ML estimates for known or invented materials.

Calculations on amorphous Te0.34Se0.28Mg0.22Sb0.16 with ML-DFT (r2SCAN) (remark: a learned potential made the glass) yield a static dielectric constant of 23.1. Calculations on a film of Co3Nb on amorphous HfSiO4 with ML-DFT (r2SCAN) (remark: a learned potential made the glass) yield a unrelaxed work of separation of 1.57 J/m². With ML-hybrid DFT (HSE06), we obtain for amorphous Si0.54Ta0.31La0.15O2.08 (remark: a learned potential made the glass) a predicted gap with tail states of 5.24 eV. Calculations on the (10-11) surface plane of O2 Sc1 W1 in P63/mmc, hexagonal with ML-DFT (r2SCAN) yield a work function of 3.46 eV.